ML-r²SCAN+U+rVV10 gives monoclinic TlInMo2O8 (#10) a ΔH_f of -1.86 eV/atom. ML-HSE06+SOC gives the junction between In0.25Ga0.75As0.8125P0.1875 and GaAs, coherently strained to (001)-oriented InP (remark: this method failed a lab check) a conduction band offset (GaAs relative to In0.25Ga0.75As0.8125P0.1875) of 0.07 eV.